La3Y4In4 [Immm] by ML-r2SCAN meta-GGA → plasma energy ħω_p 1.8 eV
HgCr5Se8 [C2/m] by ML-r2SCAN meta-GGA → plasma energy ħω_p 1.1 eV
RuZnSn [P6/m] by ML-r2SCAN meta-GGA → plasma energy ħω_p 2.5 eV
Ca2GeNbO6 [P2_1/c] by ML-r²SCAN, from the Fermi surface → directionally averaged Drude plasma energy 1.9 eV